Neural-network predictions for known or invented materials (not simulated directly)

With ML-r2SCAN, we obtain for a (012)-oriented surface of orthorhombic AgTlRb2KCl5 [#71] an ionization potential (IP) of 5.28 eV. With ML-r2SCAN, we obtain for the HfCe$_{2}$N$_{4}$ (102) surface [Pnma] an ionization potential (IP) of 4.03 eV. Calculations on the FeAsO$_{4}$ (102) surface [P-42$_{1}$m] with ML-r2SCAN yield an ionization potential (IP) of 7.52 eV. Calculations on the (102) surface plane of orthorhombic CoO$_{3}$Tm with ML-r2SCAN (remark: 4f levels left out) yield an ionization potential (IP) of 5.31 eV. With ML-r²SCAN+rVV10, we obtain for the SrSi$_{7}$N$_{10}$ (100) surface [Pc] an ionization potential (IP) of 5.32 eV. Calculations on the (110) surface of Ca3Al2Si3O12 [Ia-3d] with ML-r2SCAN yield an ionization potential (IP) of 5.95 eV. Calculations on the NaCaFeN$_{2}$ (102) surface [P2$_{1}$/c] with ML-r2SCAN yield an ionization potential (IP) of 2.30 eV. Calculations on the LiNi$_{4}$CoO$_{6}$ (010) surface [C2/m] with ML-r²SCAN+rVV10 yield an ionization potential (IP) of 4.70 eV. Calculations on the BaZrNb$_{2}$O$_{8}$ (0001) surface [P-3m1] with ML-r2SCAN yield an ionization potential (IP) of 5.92 eV. With ML-r2SCAN, we obtain for the (110) surface of TiIrSb [F-43m] an ionization potential (IP) of 4.38 eV. With ML-r²SCAN+rVV10, we obtain for the Hf$_{2}$Cd$_{2}$Ga$_{2}$P$_{2}$S$_{7}$ (011) surface [P2$_{1}$2$_{1}$2$_{1}$] an ionization potential (IP) of 5.46 eV. With ML-r2SCAN, we obtain for the NaAg$_{7}$Cr$_{8}$Hf$_{8}$S$_{32}$ (110) surface [Fmm2] an ionization potential (IP) of 5.50 eV. With ML-r²SCAN+rVV10, we obtain for the Pb$_{3}$ZrTi$_{2}$O$_{12}$ (001) surface [P2/c] an ionization potential (IP) of 7.31 eV. With ML-r2SCAN, we obtain for the (11-20) surface of Ba4RuO6 [R-3c] an ionization potential (IP) of 1.71 eV. With ML-r2SCAN, we obtain for the (100) surface of Na2AgAuSe2 [Fmmm] an ionization potential (IP) of 4.49 eV. With ML-r2SCAN, we obtain for the Ir$_{2}$O(SO$_{4}$)$_{2}$ (001) surface [P4$_{1}$2$_{1}$2] an ionization potential (IP) of 6.39 eV. Calculations on the ScSbO$_{4}$ (11-1) surface [C2/c] with ML-r2SCAN yield an ionization potential (IP) of 7.07 eV. Calculations on the SrPb$_{2}$Hf$_{2}$S$_{7}$ (010) surface [Cmc2$_{1}$] with ML-r2SCAN yield an ionization potential (IP) of 5.53 eV. With ML-r2SCAN, we obtain for the (0001) surface of Cs2RbAg3Bi2 [R-3m] an ionization potential (IP) of 2.74 eV. With ML-r²SCAN+rVV10, we obtain for the C$_{7}$H$_{13}$N$_{3}$ (1-11) surface [P-1] an ionization potential (IP) of 5.03 eV. With ML-r²SCAN+rVV10, we obtain for the InSbO$_{3}$ (110) surface [P4$_{1}$] an ionization potential (IP) of 5.94 eV. Calculations on the (111) surface of NaBr [Fm-3m] with ML-r2SCAN yield an ionization potential (IP) of 6.55 eV. With ML-r2SCAN, we obtain for the (100) surface of Mg3ZrTi2Si3O15 [C2/c] an ionization potential (IP) of 7.23 eV. Calculations on the TiSi$_{7}$As$_{8}$S$_{8}$ (001) surface [P1] with ML-r2SCAN yield an ionization potential (IP) of 5.45 eV. Calculations on the AlSb(AsO$_{3}$)$_{2}$ (10-14) surface [R-3] with ML-r²SCAN+rVV10 yield an ionization potential (IP) of 5.83 eV. With ML-r²SCAN+U, we obtain for the Bi$_{2}$MnGeO$_{6}$ (010) surface [Pc] an ionization potential (IP) of 5.18 eV. With ML-r²SCAN+rVV10, we obtain for the Sr$_{2}$VN$_{3}$ (10-1) surface [C2/m] an ionization potential (IP) of 2.75 eV. Calculations on the (11-2) surface of Li4Ag2Se3 [C2/m] with ML-r2SCAN yield an ionization potential (IP) of 4.76 eV. Calculations on the (11-1) surface of Na2ZnHfTe4 [P2/m] with ML-r²SCAN+rVV10 yield an ionization potential (IP) of 4.88 eV. With ML-r2SCAN, we obtain for the CeEu$_{2}$TaO$_{6}$ (001) surface [P2$_{1}$/c] an ionization potential (IP) of 1.77 eV. Calculations on the Ce$_{3}$AsS$_{3}$ (100) surface [P2$_{1}$3] with ML-r2SCAN yield an ionization potential (IP) of 3.48 eV. Calculations on the (01-12) surface of Sr10N5Br4Cl [R-3m] with ML-r²SCAN+D4 yield an ionization potential (IP) of 3.21 eV.